Estimated by a model fitted to DFT

| Compound | Theory | Remark | Result |
|---|---|---|---|
| Aea2 Si2CN4(100) on I4/mmm Sr4P2O(001) | ML-predicted r2SCAN+rVV10 | - | work per unit area to separate the interface into two free surfaces 1.21 J m-2 |
| F-43m CdS(100) with a P4/mmm CoPt(001) overlayer | ML-predicted r2SCAN+rVV10 | this method failed a lab check: work of separation | work per unit area to separate the interface into two free surfaces 2.43 J m-2 |
| Pnnm FeP2(101) on I4mm BaSrTi2O6(110) [perovskite (100)] | ML-predicted r2SCAN+rVV10 | - | work per unit area to separate the interface into two free surfaces 1.84 J m-2 |
| I4/mmm TiAl3(001) with a P63/mmc NbSe2(0001) overlayer | ML-predicted r2SCAN+rVV10 | - | work per unit area to separate the interface into two free surfaces 2 J m-2 |
| Ce(111) coating on KMgF3(110) (cubic perovskite structure) | ML-predicted r2SCAN+rVV10 | this method failed a lab check: a work of adhesion's change between two substrates | reversible work per unit area to separate the interface into two free surfaces 0.83 J m-2 |
| Pm-3m LaPd3(111) on P4/nmm TaMoN(001) | ML-predicted r2SCAN+rVV10 | - | work per unit area to separate the interface into two free surfaces 1.9 J m-2 |
| P212121 BaSiO3(001) with a P-3m1 Ag2F(10-10) overlayer | ML-predicted r2SCAN+rVV10 | this method failed a lab check: work of separation | work per unit area to separate the interface into two free surfaces 1.07 J m-2 |
| P63/mmc VP(10-10) with a Pm-3m SrHg(100) overlayer | ML-predicted r2SCAN+rVV10 | - | work per unit area to separate the interface into two free surfaces 1.68 J m-2 |
| C2/m Sr2Ru3O10(100) with an I4/mmm NbPd3(112) overlayer | ML-predicted r2SCAN+rVV10 | - | work per unit area to separate the interface into two free surfaces 2.85 J m-2 |
| Hf(0001) coating on C(0001) (graphite structure) | ML-predicted r2SCAN+rVV10 | this method failed its lab check | reversible work per unit area to separate the interface into two free surfaces 1.07 J m-2 |
| P-43m Cu3TaS4(110) with a P63/mmc Mg(0001) overlayer | ML-predicted r2SCAN+rVV10 | this method failed a lab check: work of separation | work per unit area to separate the interface into two free surfaces 0.87 J m-2 |
| C2/m NbSb2(20-1) with a Cmcm ZrGe2(001) overlayer | ML-predicted r2SCAN+rVV10 | - | work per unit area to separate the interface into two free surfaces 1.82 J m-2 |